Machine-learning estimates for real and hypothetical materials (not calculations)

Calculations on Au3 Ba8 In1 (space group No. 166) with ML-r2SCAN+rVV10 yield a highest plasma frequency of 1.95 eV.
Calculations on InAlAs2(001) contacted by MoNi4 with ML-r2SCAN with HSE06 band edges (remark: this method failed a lab check) yield a hole barrier of 0.71 eV.
Calculations on Au1 Hf1 Zr1 (space group No. 123) with ML-DFT-r2SCAN yield a highest plasma frequency of 3.59 eV.
Calculations on Ag1 La2 Ni1 (space group No. 166) with ML-DFT-r2SCAN yield a reflectance (650 nm) of 56.8 %.
With ML-HSE06 + spin-orbit coupling, we obtain for ZnSe0.4375Te0.5625/Hg0.0625Cd0.9375Se on CdSe(001) a predicted second layer's gap of 1.24 eV.
With ML-DFT-r2SCAN, we obtain for Cs3 Hf2 Na1 O6 (space group No. 26) a Young's modulus of 52 GPa.
Calculations on Ba1 Bi1 (space group No. 225) with ML-r2SCAN+rVV10 yield a Poisson ratio of 0.323.
Calculations on Au1 Bi2 Ni1 Rb4 (space group No. 12) with ML-r2SCAN + spin-orbit coupling yield a conduction spin splitting of 0.0 meV.
With ML-DFT-HSE06, we obtain for BaMoF6 (space group R-3) an electronic polarisability of 9.0 Å³ per formula unit.
With ML-DFT-r2SCAN, we obtain for Ru2 Si1 Zn1 (space group No. 63) an absorption of a small sphere in water (700 to 1350 nm) of 6.53 μm²/μm³.
With ML-DFT-r2SCAN, we obtain for Hf1 Ti1 Zr1 (space group No. 107) an elastic constant (C11) of 160 GPa.
With ML-r2SCAN+rVV10, we obtain for As1 Pt1 Se4 (space group No. 12) a cohesive energy with spin-orbit coupling of 3.41 eV/atom.